Estimated by a model fitted to DFT

With estimated hybrid DFT (HSE06), we obtain for a defect pair of a substitutional Re impurity at the Al site and a substitutional Ge impurity at the Al site in AlN (remark: shallow levels aren't counted) a trap depth Ec − Et (2+/3+) of 3.96 eV.
Calculations on a defect pair of a C interstitial and a substitutional Al impurity at the Zn site in sphalerite (ZnS) with ML-predicted hybrid DFT (HSE06) (remark: shallow levels aren't counted) yield a trap depth Ec − Et (−/0) of 1.26 eV.
With surrogate hybrid DFT (HSE06), we obtain for a defect pair of a K interstitial and a substitutional Be impurity at the Si site in 4H-SiC (remark: shallow levels aren't counted) a trap depth Ec − Et (−/0) of 2.53 eV.
With surrogate hybrid DFT (HSE06), we obtain for a defect pair of a Li interstitial and a substitutional Zr impurity at the Al site in alpha-Al₂O₃ (remark: shallow levels aren't counted) a trap depth Ec − Et (+/2+) of 2.58 eV.
Calculations on a defect pair of a P-on-In antisite and a substitutional As impurity at the In site in InP with surrogate hybrid DFT (HSE06) (remark: shallow levels aren't counted) yield a trap depth Ec − Et (2+/3+) of 1.21 eV.
Calculations on Li on Mo's site next to P on Mo's site in 2H-MoS2 [P63/mmc] with ML-predicted hybrid DFT (HSE06) (remark: shallow levels aren't counted) yield a trap depth Ec − Et (3−/2−) of 0.29 eV.
Calculations on a defect pair of a native O interstitial and a substitutional As impurity at the O site in alpha-quartz SiO₂ [P3₂21] with ML-predicted hybrid DFT (HSE06) (remark: shallow levels aren't counted) yield a trap depth Ec − Et (+/2+) of 6.82 eV.
Calculations on a defect pair of a Mn interstitial and a substitutional K impurity at the Cd site in CdTe with surrogate hybrid DFT (HSE06) (remark: shallow levels aren't counted) yield a trap depth Ec − Et (0/+) of 0.83 eV.
Calculations on a defect pair of a substitutional Mn impurity at the Zr site and a substitutional La impurity at the Si site in zircon (ZrSiO₄) with ML-predicted hybrid DFT (HSE06) (remark: shallow levels aren't counted) yield a trap depth Ec − Et (+/2+) of 5.89 eV.
With surrogate hybrid DFT (HSE06), we obtain for a defect pair of a substitutional Te impurity at the O site and a substitutional As impurity at the Si site in orthorhombic Si₂N₂O [Cmc2₁] (remark: shallow levels aren't counted) a trap depth Ec − Et (−/+) of 3.02 eV.
Calculations on a defect pair of a native Si interstitial and a native Si interstitial in Si with estimated hybrid DFT (HSE06) (remark: shallow levels aren't counted) yield a trap depth Ec − Et (0/+) of 0.77 eV.
Calculations on a defect pair of a Na interstitial and a substitutional Ta impurity at the Zr site in m-ZrO₂ with estimated hybrid DFT (HSE06) (remark: shallow levels aren't counted) yield a trap depth Ec − Et (0/+) of 0.28 eV.
Calculations on a defect pair of a N interstitial and a substitutional P impurity at the La site in rhombohedral perovskite LaAlO₃ with surrogate hybrid DFT (HSE06) (remark: shallow levels aren't counted) yield a trap depth Ec − Et (+/3+) of 3.37 eV.
With surrogate hybrid DFT (HSE06), we obtain for a defect pair of a Ga vacancy and a substitutional W impurity at the Ga site in GaAs (remark: shallow levels aren't counted) a trap depth Ec − Et (−/0) of 0.57 eV.
With ML-hybrid DFT (HSE06), we obtain for a defect pair of a substitutional Y impurity at the Hf site and a substitutional B impurity at the Hf site in monoclinic HfO₂ (remark: shallow levels aren't counted) a trap depth Ec − Et (3−/2−) of 0.12 eV.
With surrogate hybrid DFT (HSE06), we obtain for a defect pair of a Ni interstitial and Be on a lattice site in diamond (C) (remark: shallow levels aren't counted) a trap depth Ec − Et (2−/−) of 0.19 eV.
Calculations on F on O's site next to interstitial Ni in MgO [Fm-3m] with ML-estimated hybrid DFT (HSE06) (remark: shallow levels aren't counted) yield a trap depth Ec − Et (0/+) of 0.3 eV.
Calculations on a defect pair of a substitutional Mn impurity at the Ga site and a substitutional Lu impurity at the Ga site in GaN with surrogate hybrid DFT (HSE06) (remark: shallow levels aren't counted) yield a trap depth Ec − Et (0/+) of 2.32 eV.
With ML-predicted hybrid DFT (HSE06), we obtain for a defect pair of a Cr interstitial and Sn on a lattice site in Ge (remark: shallow levels aren't counted) a trap depth Ec − Et (+/2+) of 0.66 eV.
Calculations on a defect pair of a substitutional Li impurity at the Ga site and a substitutional C impurity at the Ga site in beta-Ga₂O₃ with surrogate hybrid DFT (HSE06) (remark: shallow levels aren't counted) yield a trap depth Ec − Et (−/0) of 2.61 eV.
Calculations on As on O's site next to Ca on In's site in bixbyite In2O3 [Ia-3] with ML-hybrid DFT (HSE06) (remark: shallow levels aren't counted) yield a trap depth Ec − Et (2+/4+) of 1.02 eV.